{"formula": "cubic germanium(110)/rhombohedral rhodium trifluoride (10-14), fit 3", "xc": "ML-r²SCAN+rVV10", "remark": "this method failed a lab check", "work per unit area to separate the interface into two free surfaces [J/m²]": 2.7}
{"formula": "amorphous N60Hf21Pb19 oxide", "xc": "ML-r²SCAN", "remark": "a learned potential made the glass", "DC dielectric constant": 12}
{"formula": "Cs5Th2Np3Sc10O30", "sg": "P1", "xc": "ML-r²SCAN", "r2SCAN-calculated ε_inf": 4.0}
{"formula": "amorphous C81H19 at 3.434 g/cm³", "xc": "ML-r²SCAN+rVV10", "remark": "a learned potential made the glass", "elastic modulus (E) [GPa]": 723}